Within ML-r2SCAN+rVV10 with HSE06 band edges, the LiPd (0001) (P-6m2)/ScNbO4 (010) (P2/c) contact (remark: this method failed a lab check) is found to have a ΦBn of 0.67 eV.
the FeAl3Si2 (001) (Pbcn)/PbF4 (001) (I4/mmm) contact was studied in ML-r2SCAN+rVV10 with HSE06 band edges (remark: this method failed a lab check), where its ΦBn equals -0.03 eV.